Estimates, from a fitted model

# ML-estimated melting point [K]
N1 Os1: 1982
Na1 Sr1: 617
Ca1 Cr2: 1367
trichlorine nitride: 192
LiZr2SiNO5: 1973
Br6 Rb2 Zr1: 1013
K6Sm2SnI14: 800
Ni7Ag3: 1355
Ag2 Cu1: 1175
Y3Mg11: 1013
Al1 Nd1 Se3: 1391
K₀.₅₃Rb₀.₄₇Cl (space group Fm3̄m, no. 225): 952
Bi2 Br3 S2 (space group I2₁3, no. 199): 663
Os1 V1: 2463
As4 Cr3 Fe6: 1286
Mg1 Pr2: 994
Ge1 I6 Tl2: 589
LiBr₀.₉₁Cl₀.₀₉: 801
Mn4 Os1: 1677
CoMn2: 1529
Ca1 P2: 1358
B8 La1 Mn4: 2115
tellurium(II) chloride: 481
aurous oxide: 1071